ML-r²SCAN gives Ga3Ni2B2N3 [#139] a bulk modulus B of 182 GPa.
ML-r²SCAN gives BaInSn6 [#187] a predicted band gap of 0.00 eV.
ML-HSE06 predicts that Hg2Te3Se [C2/m] has a predicted band gap of 0.54 eV.
ML-r2SCAN+rVV10 predicts that Cs2SrVZnS6 [#70] has a valence-band hole effective mass of 3.8 m_e.
ML-r²SCAN predicts that the (011) surface of NiPd3Ge4 [P21/m] has a surface energy per unit area of 1.12 J m-2.
ML-r2SCAN+rVV10 with HSE06 band edges predicts that an arsenic vacancy in Cd2AsBr2 [#14] (optimal growth conditions for forming the defect) (remark: further charges may be stable) has an energy of defect formation with the Fermi level at the gap centre of 1.72 eV.
ML-r2SCAN+rVV10 gives monoclinic Al2O3(100) on Bi2GeTe4(0001) (remark: this method failed a lab check) a work of separation of 0.28 J m-2.
ML-r²SCAN gives a-SiO2/(Ho,Pr)Ox/a-HfO2 (Ho:Pr = 50:50 in the interlayer) (remark: a learned potential made the glass; this method failed a lab check; the HfO2 is largely crystalline) a shift in threshold voltage of -0.489 V.
ML-r²SCAN gives the (116) surface of SiS2 [I41/acd] an ionization potential (IP) of 6.17 eV.
ML-r²SCAN gives the Li–Th exchange defect in Li2Th(PO4)2 [#15] (charge: 0) a formation energy of a close antisite pair of 2.34 eV.
ML-HSE06 gives BiTaTcO6 [#14] a predicted band gap of 2.76 eV.
ML-r2SCAN+rVV10 on a learned potential's paths predicts that rubidium interstitial migration in RbThTe2F [#11] (ion charge: 1, path: the easiest) has a diffusion energy barrier of 0.23 eV.
ML-r²SCAN gives the (101) face of Mg5PaPt6 [#71] a surface energy per unit area of 1.31 J m-2.
ML-GW (G0W0@r2SCAN) predicts that Cu3NbTe2Se2 [#216] has a predicted band gap of 1.72 eV.
ML-HSE06 gives BiPd2F8 [I422] a predicted band gap of 0.00 eV.
ML-r²SCAN gives a film of YGa6 on GaN(10-10) an interfacial energy per unit area (γ_int) of 0.81 J m-2.
ML-HSE06 + SOC predicts that InGaSb (18.75% In)/CdMgSe (62.5% Cd), pseudomorphic on GaSb(001) (remark: this method failed a lab check) has a conduction band offset Ec(Cd0.625Mg0.375Se) − Ec(In0.1875Ga0.8125Sb) of -0.19 eV.
ML-r2SCAN+rVV10 gives CuAl2(110) on PbZrO3(001) (remark: this method failed a lab check) a work of separation of 1.54 J m-2.
ML-r2SCAN with HSE06's shift predicts that amorphous Si52Nb48 oxynitride with 9% N (remark: a learned potential made the glass; this method failed a lab check) has a predicted Tauc gap energy ET of 4.06 eV.
ML-r²SCAN predicts that Y6ScF2 [#12] has an elastic shear modulus of 29.3 GPa.
ML-r2SCAN+rVV10 gives double-layer LiPH2O2 (remark: this method failed a lab check) a work of separation of 0.153 J m-2.
ML-r2SCAN+rVV10 predicts that amorphous Mg27Te39Se34 (remark: a learned potential made the glass) has a ρ of 4.74 g/cm^3.
ML-r2SCAN on a learned potential's paths gives migration of the aluminum vacancy in ZrAl8C7 [#166] (path: the easiest) a diffusion energy barrier of 1.24 eV.
ML-r²SCAN gives a film of Zr5Ge3 on InAs(110) an interfacial energy per unit area (γ_int) of 0.10 J m-2.